# Neural-network predictions for real and hypothetical materials

1. Zn₀.₈₇₅Cd₀.₁₂₅O/In₀.₃₁₂₅Al₀.₃₇₅Ga₀.₃₁₂₅N heterojunction, coherently strained to (0001)-oriented GaN: ML-HSE06+SOC (remark: this method failed a lab check) valence-band edge of the first layer above that of the second layer 0.09 eV
2. Ga₀.₇₅In₀.₂₅As/Ga₀.₇₅Al₀.₂₅As heterojunction, coherently strained to (001)-oriented InP: ML-HSE06+SOC (remark: this method failed a lab check) valence-band edge of the first layer above that of the second layer 0.06 eV
3. In₀.₃₁₂₅Ga₀.₆₈₇₅As₀.₃₇₅Sb₀.₆₂₅/Cd₀.₅Mg₀.₅S₀.₃₁₂₅Se₀.₃₁₂₅Te₀.₃₇₅ heterojunction, coherently strained to (001)-oriented InP: ML-HSE06+SOC (remark: this method failed a lab check) valence-band edge of the first layer above that of the second layer 1.30 eV
4. Ga₀.₉₃₇₅In₀.₀₆₂₅N/Al₀.₈₇₅In₀.₁₂₅N heterojunction, coherently strained to (0001)-oriented AlN: ML-HSE06+SOC (remark: this method failed a lab check) valence-band edge of the first layer above that of the second layer 0.61 eV